A fitted model's guesses for possibly hypothetical materials (not simulated directly)

At the ML-r2SCAN+rVV10 shifted to the HSE06 gap level, Cs2GeH5C6I5F2 (space group Pm) shows an efficiency of an ideal solar cell 0.5 μm thick by direct absorption of 3.2 %.